# Surrogate-model predictions

At the ML-HSE level, MgCoHf2O6 (R3, no. 146) shows an estimated E_gap of 4.77 eV.
According to ML-HSE, a Ni substitutional on O in MgZn3O4 (Pmn2_1, no. 31) (remark: further charges may be stable) has an E(+1/0) - E_VBM of 1.88 eV.
At the ML-GGA-PBEsol level, Sc2MgPt4Al (P4/mmm, no. 123) shows an electrical resistivity at 300 K of 11.4 μΩ cm.
At the ML-r²SCAN level, Mn2Pt5Ga (Cmmm, no. 65) shows an estimated E_gap of 0.00 eV.
At the ML-HSE06 with spin–orbit coupling level, ZnO/AlGaN (Al content 56.25%), coherently strained to (10−10)-oriented ZnO (remark: this method failed a lab check) shows a valence band offset (ZnO relative to Al0.5625Ga0.4375N) of 0.30 eV.
According to ML-r²SCAN, Gd5Bi2O12 (C2/m, no. 12) has a shear modulus μ of 60 GPa.
At the ML-r²SCAN level, Cr2Ni5Rh5 (C2/m, no. 12) shows a formation energy from the elements of -0.01 eV atom⁻¹.
At the ML-r²SCAN level, NaCaScTe2W3O16 (P21/m) shows a formation energy from the elements of -2.30 eV atom⁻¹.
According to ML-r2SCAN with HSE06 band edges, Mo3Ge on GaN(0001) (remark: this method failed a lab check) has an n-SBH of 0.96 eV.
According to ML-HSE, H3Mg2OsO6 (Fddd, no. 70) has a formation energy from the elements of -1.57 eV atom⁻¹.
At the ML-r²SCAN level, zirconium in aluminum at 900 K shows a free energy of grain boundary segregation of -0.42 eV.
According to ML-r2SCAN with HSE06 band edges, a Mg/AlGaN2 (0001) stack (remark: this method failed a lab check) has an n-SBH of 1.17 eV.
According to ML-r²SCAN, crystalline Ti3HfN4 on top of a-Al2O3 (remark: a learned potential made the glass) has a work of separation W_sep without relaxation of 1.37 J/m².
At the ML-HSE level, NaNb3V3O15F (I4/mmm, no. 139) shows an ε∞ of 4.58.
At the ML-r²SCAN level, a (113) slab of Pr3Ga5 (Cmcm, no. 63) shows a surface formation energy of 1.05 J/m².
According to ML-r²SCAN, a (101) slab of Sc2Cu (I4/mcm, no. 140) has a surface formation energy of 1.38 J/m².